Estimated by a model fitted to DFT

{"formula": "Cr2AlC(10-10) (P6_3/mmc)/CuAu(001) (P4/mmm) interface", "xc": "ML-r²SCAN+rVV10", "work of separation W_sep [J/m^2]": 2.5}
{"formula": "Pd7Se4(110) (P2_12_12)/SrBi2Ta2O9(110) (Cmc2_1) interface", "xc": "ML-r²SCAN+rVV10", "remark": "this method failed a lab check: work of separation", "work of separation W_sep [J/m^2]": 1.1}
{"formula": "Pm-3m ScPt3(100) on F-43m BN(100)", "xc": "ML-r²SCAN+rVV10", "remark": "this method failed a lab check: work of separation", "work of separation W_sep [J/m^2]": 2.89}
{"formula": "P6/mmm ThNi2(10-11) on Fm-3m SrS(100)", "xc": "ML-r²SCAN+rVV10", "remark": "this method failed a lab check: work of separation", "work of separation W_sep [J/m^2]": 0.86}
{"formula": "I4/mmm ZrH2(112) on Cmcm VB(111)", "xc": "ML-r²SCAN+rVV10", "work of separation W_sep [J/m^2]": 3.14}
{"formula": "Zr(0001) (P6_3/mmc)/SnO2(101) (P4_2/mnm) interface", "xc": "ML-r²SCAN+rVV10", "remark": "this method failed a lab check: work of separation", "work of separation W_sep [J/m^2]": 6.11}
{"formula": "ScNi2(110) (Fd-3m)/Na2HgO2(110) (I4/mmm) interface", "xc": "ML-r²SCAN+rVV10", "remark": "this method failed a lab check: work of separation", "work of separation W_sep [J/m^2]": 3.42}
{"formula": "BiNbO4(010) (Pnna)/KMgH3(110) (Pm-3m) interface", "xc": "ML-r²SCAN+rVV10", "work of separation W_sep [J/m^2]": 0.72}
{"formula": "SrTl(110) (Pm-3m)/InSe(0001) (P-6m2) interface", "xc": "ML-r²SCAN+rVV10", "remark": "this method failed a lab check: work of separation", "work of separation W_sep [J/m^2]": 0.66}
{"formula": "P6/mmm MgB2(10-11) on P4mm PbTiO3(210)", "xc": "ML-r²SCAN+rVV10", "remark": "this method failed a lab check: work of separation", "work of separation W_sep [J/m^2]": 1.93}
{"formula": "PtCoO2(0001) (R-3m)/Si(111) (Fd-3m) interface", "xc": "ML-r²SCAN+rVV10", "remark": "this method failed a lab check: work of separation", "work of separation W_sep [J/m^2]": 5.24}
{"formula": "InTe(111) (Fm-3m)/Nb2C(100) (Pnma) interface", "xc": "ML-r²SCAN+rVV10", "work of separation W_sep [J/m^2]": 2.26}
{"formula": "CaGe2O5(10-1) (P-1)/MnF2(100) (P4_2/mnm) interface", "xc": "ML-r²SCAN+rVV10", "work of separation W_sep [J/m^2]": 1.1}
{"formula": "CdS(100) (F-43m)/SrF2(110) (Fm-3m) interface", "xc": "ML-r²SCAN+rVV10", "work of separation W_sep [J/m^2]": 0.68}
{"formula": "P63/mmc Pm(0001) on Pm-3m ZrRh3(111)", "xc": "ML-r²SCAN+rVV10", "work of separation W_sep [J/m^2]": 3.65}
{"formula": "Ta3Al2C(100) (P4_132)/VNi3(001) (I4/mmm) interface", "xc": "ML-r²SCAN+rVV10", "work of separation W_sep [J/m^2]": 4.92}
{"formula": "Sb2Se3(100) (Pnma)/CaHBr(001) (P4/nmm) interface", "xc": "ML-r²SCAN+rVV10", "work of separation W_sep [J/m^2]": 0.19}
{"formula": "TbMg(100) (Pm-3m)/NiSb(10-10) (P6_3/mmc) interface", "xc": "ML-r²SCAN+rVV10", "work of separation W_sep [J/m^2]": 2.77}
{"formula": "ThN(110) (Fm-3m)/GeTe(11-20) (R3m) interface", "xc": "ML-r²SCAN+rVV10", "remark": "this method failed a lab check: work of separation", "work of separation W_sep [J/m^2]": 1.52}
{"formula": "TbHg(110) (Pm-3m)/Au(111) (Fm-3m) interface", "xc": "ML-r²SCAN+rVV10", "work of separation W_sep [J/m^2]": 2.67}
{"formula": "I4/mmm Rb2HgO2(101) on P21/c ZrO2(110)", "xc": "ML-r²SCAN+rVV10", "work of separation W_sep [J/m^2]": 1.14}
{"formula": "TiN(100) (Fm-3m)/Cs2GeF6(110) (Fm-3m) interface", "xc": "ML-r²SCAN+rVV10", "remark": "this method failed a lab check: work of separation", "work of separation W_sep [J/m^2]": 0.57}
{"formula": "ZnS(110) (F-43m)/ZnSiAs2(110) (I-42d) interface", "xc": "ML-r²SCAN+rVV10", "work of separation W_sep [J/m^2]": 1.43}
{"formula": "Hf5Si3(10-10) (P6_3/mcm)/Ti2InN(0001) (P6_3/mmc) interface", "xc": "ML-r²SCAN+rVV10", "work of separation W_sep [J/m^2]": 4.45}